Surrogate-model predictions

[ML-predicted HSE06] monoclinic HfO2, In occupying one Hf site immediately neighbouring a vacant Hf site: fixed-charge binding energy for In_Hf(-1) + v_Hf(0) → In_Hf–v_Hf(-1) = 0.23 eV